According to ML-r2SCAN shifted to the HSE06 gap, triclinic GeSbP3O12 [P-1] has a photon energy at which the direct absorption coefficient reaches 1 μm⁻¹ of 5.78 eV. According to ML-r2SCAN+rVV10 with HSE06 band edges, Fm-3m SrF2(110) on R-3c LaAlO3(11-20) has a conduction band offset ΔE_c (positive if lower in LaAlO3) of 0.74 eV.